formula	space group	system	method	remark	result
Zr3Mn4	Cmcm	Mn–Zr antisite pair, charge: 0	ML-r2SCAN	-	energy to exchange two nearby atoms 1.15 eV
interface of CaSnO3 with Sr0.5Pb0.5HfO3, (001) orientation, at the in-plane lattice constant of Sr0.5Pb0.5Hf0.75Sn0.25O3	-	-	an ML model of a dielectric-dependent hybrid with spin–orbit coupling	this method failed a lab check	hole barrier from the first layer into the second -1.46 eV
PrFe3B7	P63/mmc	-	ML-r2SCAN	without LO-TO splitting	highest zone-center phonon frequency 903 cm⁻¹
interface of Hg0.6875Zn0.3125Se0.75Te0.25 with In0.5Ga0.5As, (001) orientation, at the in-plane lattice constant of InP0.8125Sb0.1875	-	-	ML-HSE06 with spin–orbit coupling	this method failed a lab check	electron barrier from the first layer into the second 0.34 eV
Au3NbTe4	P-43m	W on Nb's site	ML-r²SCAN+rVV10 with HSE06 band edges	further charges may be stable	transition level above valence band (0/-1) 1.35 eV
Ca2BeN2	I4/mmm	(211) surface	ML-r2SCAN	-	surface energy 1.08 J/m²
KTi2O4	Pnma	(001) slab	ML-r2SCAN	-	work function 2.43 eV
Ge0.9Si0.1O1.479N0.347 glass	-	-	ML-r²SCAN+rVV10	a learned potential made the glass	density 3.93 g/cm³
SnS2 monolayer contacted by Fe (110)	-	-	ML-r²SCAN+rVV10	-	unrelaxed work of separation 5.84 J/m²
Na (110)/Si2N2O (110) interface	-	-	ML-r²SCAN+rVV10 with HSE06 band edges	-	electron barrier 3.15 eV
Sc2Ga4S9	C2/m	(010) slab	ML-r2SCAN	-	ionization potential 6.30 eV
CdZn3Te4	P-43m	N on Te's site, in the growth that favours it most	ML-r²SCAN+rVV10 with HSE06 band edges	further charges may be stable	formation energy with Fermi level in mid gap 1.88 eV
Mg2CdTe3	P3m1	-	ML-r²SCAN+rVV10	-	hole mass 0.93 m_e
Mg2HfB3	P-3m1	(0001) slab	ML-r2SCAN	-	work function 4.15 eV
RbPrZnSe3	Cmcm	-	ML-r²SCAN+rVV10	-	bulk modulus 26.2 GPa
interface of In0.75Ga0.25As0.8125Sb0.1875 with MgSe0.875Te0.125, (110) orientation, at the in-plane lattice constant of In0.9375Ga0.0625As	-	-	ML-HSE06 with spin–orbit coupling	this method failed a lab check	electron barrier from the first layer into the second 1.18 eV